# Properties predicted by machine learning for real and hypothetical materials

ML-r2SCAN with HSE06 band edges predicts that the point defect H_i in Na3LiNp2N6 (C2/m) (in the growth that favours it most) (remark: further charges may be stable) has a formation energy with Fermi level in mid gap of 0.12 eV. ML-r2SCAN with HSE06 band edges gives the point defect Al_Ti in Ba2ZrTiO6 (Fm-3m) (in the growth that favours it most) (remark: further charges may be stable) a formation energy with Fermi level in mid gap of 0.02 eV. an ML model of the study of a defect (r2SCAN+rVV10, against HSE06's band edges, with one trapped carrier's self-interaction removed) predicts that the point defect N_Te in ordered Mg0.2Cd0.8Te (I-4m2) (remark: further charges may be stable) has a defect's formation energy in mid-gap, under the growth that favours it of 2.26 eV. ML-r2SCAN with HSE06 band edges gives interstitial Ga in GaNbO4 (P21/m) (in the growth that favours it most) (remark: further charges may be stable) a formation energy with Fermi level in mid gap of -0.77 eV. an ML model of the study of a defect (r2SCAN, against HSE06's band edges) gives the point defect Pm_Ca in CaTiO3 (calcium titanate) (Pnma) (remark: further charges may be stable) a defect's formation energy in mid-gap, under the growth that favours it of -2.01 eV. ML-r2SCAN+rVV10 with HSE06 band edges gives the point defect Cr_Cu in CsCu2TaSe4 (Ama2) (in the growth that favours it most) (remark: further charges may be stable) a formation energy with Fermi level in mid gap of 1.35 eV. ML-r2SCAN with HSE06 band edges gives the point defect Cs_Ba in BaAl4O7 (Pmn2_1) (in the growth that favours it most) (remark: further charges may be stable) a formation energy with Fermi level in mid gap of 0.57 eV. an ML model of the study of a defect (r2SCAN+rVV10, against HSE06's band edges) predicts that the point defect Zn_Sc in ScOCl (scandium oxychloride) (Pmmn) (remark: further charges may be stable) has a defect's formation energy in mid-gap, under the growth that favours it of 0.65 eV. ML-r2SCAN+rVV10 with HSE06 band edges predicts that the point defect As_i in chalcopyrite-ordered GaSb0.5As0.5 (in the growth that favours it most) (remark: further charges may be stable) has a formation energy with Fermi level in mid gap of 3.38 eV. an ML model of the study of a defect (r2SCAN, against HSE06's band edges) gives interstitial H in Ag3Sn2Ge3P6 (I-43m) (remark: further charges may be stable) a defect's formation energy in mid-gap, under the growth that favours it of 1.62 eV. ML-r2SCAN with HSE06 band edges predicts that Br on Se's site in Ba2B4Se13 (P21/c) (in the growth that favours it most) (remark: further charges may be stable) has a formation energy with Fermi level in mid gap of 1.18 eV. ML-r2SCAN with HSE06 band edges predicts that interstitial K in K2Zn(H2Ta2O7)2·2H2O (P-1) (in the growth that favours it most) (remark: further charges may be stable) has a formation energy with Fermi level in mid gap of 0.42 eV.